Estimated by a model fitted to DFT

ML-predicted r²SCAN+rVV10 predicts that Fm$\bar{3}$m KI(110) with a P4$_2$/mnm Ti$_2$N(110) overlayer (remark: this method failed a lab check: work of separation) has a work of separation per unit area of 0.8 J m-2.
ML-predicted r²SCAN+rVV10 gives F$\bar{4}$3m ScNiSb(100) with a F$\bar{4}$3m InP(110) overlayer a work of separation per unit area of 1.4 J m-2.
ML-predicted r²SCAN+rVV10 gives P6$_3$/mmc MoTe$_2$(0001) with a R$\bar{3}$ Ba$_2$BiSbO$_6$(10$\bar{1}$1) overlayer a work of separation per unit area of 0.3 J m-2.
ML-predicted r²SCAN+rVV10 predicts that P4$_2$/mnm GeO$_2$(101) with a P$\bar{3}$1c Ti$_3$O(0001) overlayer (remark: this method failed a lab check: work of separation) has a work of separation per unit area of 7 J m-2.
ML-predicted r²SCAN+rVV10 predicts that Fd$\bar{3}$m PrPt$_2$(100) with a P6/mmm LaCu$_2$(10$\bar{1}$1) overlayer has a work of separation per unit area of 2.7 J m-2.
ML-predicted r²SCAN+rVV10 predicts that Pnnm Pd$_2$B(010) with a P4$_2$/mnm TaO$_2$(100) overlayer has a work of separation per unit area of 1 J m-2.
ML-predicted r²SCAN+rVV10 predicts that R$\bar{3}$c NaNO$_3$(0001) with a P6$_3$/mmc Pt$_2$B(10$\bar{1}$0) overlayer (remark: this method failed a lab check: work of separation) has a work of separation per unit area of 0.5 J m-2.
ML-predicted r²SCAN+rVV10 gives Fddd TiSi2(001) on Pm-3m FeNi3(100) a work of separation per unit area of 5.2 J m-2.
ML-predicted r²SCAN+rVV10 gives Pnma LaYO$_3$(110) with a Pn$\bar{3}$m Cu$_2$O(111) overlayer a work of separation per unit area of 1.4 J m-2.
ML-predicted r²SCAN+rVV10 gives I$\bar{4}$2d AgInS$_2$(110) with an I$\bar{4}$2d CdGeAs$_2$(110) overlayer a work of separation per unit area of 1.2 J m-2.
ML-predicted r²SCAN+rVV10 gives F$\bar{4}$3m AlSb(110) with a F$\bar{4}$3m GaN(110) overlayer a work of separation per unit area of 1.5 J m-2.
ML-predicted r²SCAN+rVV10 gives Fm$\bar{3}$m Th(111) with a Fd$\bar{3}$m TiW(111) [bcc (111)] overlayer a work of separation per unit area of 3.5 J m-2.
ML-predicted r²SCAN+rVV10 predicts that F$\bar{4}$3m CdTe(111)B with a P6/mmm ZrB$_2$(0001) overlayer (remark: this method failed a lab check: work of separation) has a work of separation per unit area of 2.5 J m-2.
ML-predicted r²SCAN+rVV10 gives P2$_1$/c NdS$_2$(100) with a P6$_3$/mmc NiSb(10$\bar{1}$1) overlayer (remark: this method failed a lab check: work of separation) a work of separation per unit area of 1.4 J m-2.
ML-predicted r²SCAN+rVV10 gives Fm-3m TiN(100) on I-4 Cu2ZnGeTe4(100) (remark: this method failed a lab check: work of separation) a work of separation per unit area of 0.6 J m-2.
ML-predicted r²SCAN+rVV10 gives F$\bar{4}$3m InSb(111)A with a Pm$\bar{3}$m NbIr$_3$(111) overlayer (remark: this method failed a lab check: work of separation) a work of separation per unit area of 2.4 J m-2.